Estimated by a model fitted to DFT

| Compound | Functional | Remark | Work of separation [J/m^2] |
|---|---|---|---|
| hexagonal CoSn (0001) on a cubic Ir (111) substrate | ML-predicted r2SCAN+rVV10 | - | 5.28 |
| hexagonal NiSb (10-10) on a cubic CoGa (111) substrate | ML-predicted r2SCAN+rVV10 | - | 2.26 |
| Li (110) on a Sr2TiO4 (001) substrate | ML-predicted r2SCAN+rVV10 | this method failed a lab check: a work of adhesion's change between two substrates | 1.04 |
| P63/mmc Sr(0001) on Pnma PtGe(001) | ML-predicted r2SCAN+rVV10 | - | 2.11 |
| tetragonal Gd2BiO2 (103) on a tetragonal AgAlS2 (101) substrate | ML-predicted r2SCAN+rVV10 | this method failed a lab check: work of separation | 0.98 |
| cubic Li2Te (111) on a cubic Rb2SnCl6 (111) substrate | ML-predicted r2SCAN+rVV10 | - | 0.25 |
| tetragonal TiAl3 (112) on a cubic Pd (110) substrate | ML-predicted r2SCAN+rVV10 | - | 4.33 |
| cubic Au (100) on a trigonal Ag2F (01-11) substrate | ML-predicted r2SCAN+rVV10 | - | 1.75 |
| tetragonal BaNb4O6 (100) on a tetragonal AgGaSe2 (110) substrate | ML-predicted r2SCAN+rVV10 | this method failed a lab check: work of separation | 1.52 |
| Im-3m Ta(111) on Fm-3m Na2S(111) | ML-predicted r2SCAN+rVV10 | this method failed a lab check: work of separation | 1.73 |
| tetragonal TiAlN2 (001) [rock salt (100)] on a trigonal Sc2C (0001) substrate | ML-predicted r2SCAN+rVV10 | - | 2.4 |
| Pm-3m FeRh(100) on I-43d Bi4Ge3O12(100) | ML-predicted r2SCAN+rVV10 | this method failed a lab check: work of separation | 2.26 |